A fitted model's guesses for known or invented materials (not first-principles results):

[ML-r2SCAN+rVV10 with HSE06 band edges] Fm-3m LiH(100) on P4mm BaTiO3(210): valence band offset (LiH relative to BaTiO3) = 1.35 eV